The (211) facet of BaIn4Ni2 intermetallic (space group P42/mnm, #136) was studied in an ML model of the study of adsorption in HSE06+D4 (starting from r²SCAN+rVV10's structures), where its adsorption energy E_ads of CO calculated using HSE06 with the D4 dispersion correction equals -1.9 eV.
a-GeSiSe (atomic ratio Ge:Si:Se = 27:4:69) was studied in an ML model of a learned potential, where its mass density (ρ) equals 3.8 g/cm^3.
Ce2Y3Cu8Si3 (cerium yttrium copper silicide) (space group P4/nmm, #129) was studied in ML-r2SCAN meta-GGA, where its formation energy per atom equals -0.4 eV per atom.
H24C30N4O5 (space group P4/mmm, #123) was studied in ML-r²SCAN+rVV10, where its effective mass of electrons equals 7 mₑ.
the RbCe4Tl8Ag7S16(010) surface (space group P-1, #2) was studied in ML-BEEF-vdW, on RPBE's structures, where its H adsorption energy (BEEF-vdW) equals 0.0 eV.
Within ML-r2SCAN meta-GGA, the (130) facet of Zr3Fe3CoNi2 intermetallic (space group Cmcm, #63) is found to have an E_ad of H using r²SCAN of -1.0 eV.
Within ML-r²SCAN+rVV10, Ti3C2Cl2/single-layer molybdenum disulfide is found to have an unrelaxed separation energy per unit area of 0.3 J/m^2.
La2Cu2Se2S (space group R32, #155) was studied in ML-r²SCAN+rVV10, where its m_h equals 0.9 mₑ.
Within ML-r²SCAN+rVV10, CaH12C13N5F2 (space group P-1, #2) (calculated at 300 K) is found to have a lattice thermal conductivity κ_l in the absence of isotopic disorder of 1.6 W/mK.
Within ML-r2SCAN meta-GGA, NiGe4 (nickel germanide) (space group C2/m, #12) is found to have a plasma frequency of 5.5 eV.
Ba in Rh at 750 K was studied in ML-r2SCAN meta-GGA, where its grain-boundary segregation free energy ΔG_seg equals -2.1 eV.
the rubidium pentasulfide (001) [P212121]/sodium telluride (111) [Fm-3m] interface was studied in ML-r²SCAN+rVV10 (remark: this method failed a lab check), where its separation work equals 0.3 J/m^2.
Within ML-r2SCAN meta-GGA, BO_x-inserted amorphous SiO2/HfO2 (remark: a learned potential made the glass; this method failed a lab check; the HfO2 is largely crystalline) is found to have a shift in threshold voltage of -0.14 V.
Within ML-HSE06 hybrid DFT, Ca2NbN3 (calcium niobium nitride) (space group Pmm2, #25) is found to have an ε_∞ of 5.6.
Fe8Al3 intermetallic (space group Amm2, #38) was studied in ML-r2SCAN meta-GGA, where its estimated band gap E_g equals 0.0 eV.
Within ML-HSE06 hybrid DFT, germanium on the arsenic site in Hf2RhIrAs2 (hafnium rhodium iridium arsenide) (space group Pm, #6) (remark: further charges may be stable) is found to have a (-/0) acceptor level above the valence band of 0.0 eV.